These calculated values have been blurred a little, so none is exact

monoclinic gallia, Si_{Ga}-Sn_{Ga} pair | approximate hybrid DFT (HSE06) | binding energy (positive if they attract) (Si_Ga(+1) + Sn_Ga(+1) → Si_Ga–Sn_Ga(+2)): -0.28 eV
monoclinic ZrO2 [P21/c], Ca on Zr's site next to La on Zr's site | approximate hybrid DFT (HSE06) (remark: the host may rearrange around Ca_Zr–La_Zr(0); the host may rearrange around Ca_Zr(0)) | binding energy (positive if they attract) (Ca_Zr(0) + La_Zr(0) → Ca_Zr–La_Zr(0)): 0.56 eV
cuprite (dicopper oxide), Zn_{Cu}-V_{Cu} pair | approximate hybrid DFT (HSE06) (remark: the host may rearrange around v_Cu(0)) | binding energy (positive if they attract) (between neutral defects): 2.88 eV
alpha-aluminium oxide [R-3c], Ga_{Al}-Mg_{Al} pair | approximate hybrid DFT (HSE06) | transition level above valence band (+2/+1): 0.25 eV